Estimated by a model fitted to DFT

With ML-predicted r²SCAN+rVV10, we obtain for tetragonal HfH2 (101) on B2 NdCd (100) a work of separation (WoS) of 2 J/m^2. Calculations on CrB-type NiB (010) on monoclinic Pt3Si (11-1) with ML-predicted r²SCAN+rVV10 yield a work of separation (WoS) of 3.01 J/m^2.